# Approximate values from a learned model

Calculations on Mn3CdGa2S8 in P42/mcm with ML-r2SCAN yield an unscreened plasma frequency of 1.47 eV.

With ML-r²SCAN+rVV10, we obtain for a HfTe3 (001)/PbZrO3 (100) junction (remark: this method failed a lab check) a work of separation W_sep of 0.30 J/m2.

With ML-r²SCAN+rVV10, we obtain for ZnSnAsP in Cc a mh of 0.34 m_e.

With ML-r²SCAN+rVV10, we obtain for Se23H14Te3 in Pm-3m an effective mass of electrons of 0.69 m_e.